# Learned estimates of DFT results for known or invented materials (not simulated directly)

When amorphous Nb–Si–P (31 at.% Nb, 61 at.% Si and 8 at.% P) is calculated with ML-r2SCAN+rVV10 (remark: a learned potential made the glass), the formation energy E_f is -0.2 eV atom⁻¹.

When orthorhombic LiScZrO4(010) surface [No. 62] is calculated with ML-r2SCAN+rVV10, the E_vac − E_VBM is 6.3 eV.

We ran ML-PBEsol on Sr2AgAuBi2 [P-6m2] and found that its bulk resistivity at room temperature is 52 μΩ-cm.

When the a-TiZrO4/monolayer MoS2 interface is calculated with ML-r2SCAN with hybrid band edges (remark: a learned potential made the glass; this method failed a lab check), the electron injection barrier is 1.0 eV.

We ran ML-r2SCAN on Co8RhSb4B2 [P-3m1] and found that its bulk elastic modulus is 160 GPa.

We ran ML-r2SCAN on cubic Sc4Rh7Sb6 [No. 229] and found that its formation energy from the elements is -0.9 eV atom⁻¹.

When MnAl6CdFe3I28 [P1] is calculated with ML-r2SCAN+rVV10, the conduction-band effective mass is 19 m_e.

When LaAuCu2 [P63/mmc] is calculated with ML-r2SCAN, the unscreened plasma frequency is 4.5 eV.

We ran ML-r2SCAN on amorphous Nb52Al27La21 oxide (remark: a learned potential made the glass) and found that its DC dielectric constant is 19.

When tetragonal Sc4Co4Al7 [No. 139] is calculated with ML-r2SCAN, the shear modulus μ is 79 GPa.

When a neutral Tb vacancy defect in rhombohedral Cs2TbIn3F10 [No. 146] (Tb-rich) is calculated with ML-r2SCAN, the formation enthalpy is 11.6 eV.

When orthorhombic Zn6Fe30Pd5Au4 [No. 63] is calculated with ML-r2SCAN, the formation energy from the elements is 0.0 eV atom⁻¹.

We ran ML-r2SCAN with HSE06 band edges on 3C-SiC(001) contacted by YIr2 (remark: this method failed a lab check) and found that its ΦBn is 0.6 eV.

We ran ML-r2SCAN on orthorhombic Li3FeO3 [No. 62] and found that its ion-clamped dielectric constant is 3.6.

When monoclinic Na2Li4HfTi2Cl18 [No. 12] is calculated with ML-r2SCAN+rVV10, the conduction-band effective mass is 8 m_e.

When amorphous Ta–Te–S (6 at.% Ta, 41 at.% Te and 53 at.% S) is calculated with ML-r2SCAN+rVV10 (remark: a learned potential made the glass), the formation energy E_f is 0.0 eV atom⁻¹.